Properties predicted by machine learning for possibly hypothetical materials:

We ran ML-DD-RSH-CAM on Mg on the La site in LaY7O12 (C2/c) (remark: further charges may be stable) and found that its (0/−1) CTL above the VBM is 2.09 eV. When Sb on the Ge site in CdZnGe2P4 (I-4) is calculated with ML-r2SCAN with HSE06 band edges (remark: further charges may be stable), the (0/−1) CTL above the VBM is 1.65 eV. When an O vacancy in SrLu2O4 (I41/a) is calculated with ML-DD-RSH-CAM (remark: further charges may be stable), the (0/−1) CTL above the VBM is 6.40 eV. When O on F's site in AlF3 (R-3c) is calculated with ML-DD-RSH-CAM (remark: further charges may be stable), the (0/−1) CTL above the VBM is 8.01 eV. We ran ML-r2SCAN+rVV10 with HSE06 band edges on Fe on the Mg site in MgAl2Se4 (R-3m) (remark: further charges may be stable) and found that its (0/−1) CTL above the VBM is 2.11 eV. We ran ML-HSE06 on interstitial F in Cs2LiGa3F12 (R-3m) (remark: further charges may be stable) and found that its (0/−1) CTL above the VBM is 2.79 eV. We ran ML-r2SCAN+rVV10 with HSE06 band edges on Li on Hg's site in HgCd3Te4 (P-43m) (remark: further charges may be stable) and found that its (0/−1) CTL above the VBM is 0.04 eV. When Sb on the Se site in 2H ε-GaSe is calculated with ML-HSE06 (remark: further charges may be stable), the (0/−1) CTL above the VBM is 0.18 eV. We ran ML-r2SCAN+rVV10 with HSE06 band edges on Na on Hg's site in HgS (P3221) (remark: further charges may be stable) and found that its (0/−1) CTL above the VBM is 0.51 eV. When interstitial H in MgTiO3 (R-3) is calculated with ML-HSE06 (remark: further charges may be stable), the (0/−1) CTL above the VBM is 4.74 eV. We ran ML-r2SCAN with HSE06 band edges on N on the O site in BaNdGaO4 (P212121) (remark: further charges may be stable; 4f levels left out) and found that its (0/−1) CTL above the VBM is 2.18 eV. When antisite Sb on the S sublattice in CsSbS2 (P-1) is calculated with ML-r2SCAN+rVV10 with HSE06 band edges (remark: further charges may be stable), the (0/−1) CTL above the VBM is 1.35 eV. When Ga vacancy in AgCd2GaS4 (I-42m) is calculated with ML-HSE06 (remark: further charges may be stable), the (0/−1) CTL above the VBM is 1.15 eV. When Hf on the Al site in Ca3Al2P4 (C2/c) is calculated with ML-HSE06 (remark: further charges may be stable), the (0/−1) CTL above the VBM is 1.91 eV. When C on the N site in CaTiN2 (Pbca) is calculated with ML-r2SCAN with HSE06 band edges (remark: further charges may be stable), the (0/−1) CTL above the VBM is 1.07 eV. We ran ML-r2SCAN+rVV10 with HSE06 band edges on antisite Rb on the Bi sublattice in RbBi3S5 (Pnma) (remark: further charges may be stable) and found that its (0/−1) CTL above the VBM is 0.48 eV. When Co on the O site in Zn2TiO4 (P4322) is calculated with ML-r2SCAN with HSE06 band edges (remark: further charges may be stable), the (0/−1) CTL above the VBM is 3.22 eV. When N on the O site in BaO (Fm-3m) is calculated with ML-HSE06 (remark: further charges may be stable), the (0/−1) CTL above the VBM is 2.19 eV. When F on the Te site in ZnTe (Pa-3) is calculated with ML-r2SCAN+rVV10 with HSE06 band edges (remark: further charges may be stable), the (0/−1) CTL above the VBM is 0.87 eV. When Sn on the Sb site in InAlSb2 (P-4m2) is calculated with ML-r2SCAN+rVV10 with HSE06 band edges (remark: further charges may be stable), the (0/−1) CTL above the VBM is 0.08 eV. When antisite Zn on the Te sublattice in CaZnTe2 (Cm) is calculated with ML-DD-RSH-CAM (remark: further charges may be stable), the (0/−1) CTL above the VBM is 2.25 eV. When Cr on the Zn site in ZnGa2S4 (I-4) is calculated with ML-HSE06 (remark: further charges may be stable), the (0/−1) CTL above the VBM is 2.62 eV. We ran ML-r2SCAN+rVV10 with HSE06 band edges on Cl on the Se site in In3AsSe3 (Cm) (remark: further charges may be stable) and found that its (0/−1) CTL above the VBM is 1.01 eV. When a P vacancy in Ga2SnSiP4 (I-4) is calculated with ML-DD-RSH-CAM (remark: further charges may be stable), the (0/−1) CTL above the VBM is 0.46 eV.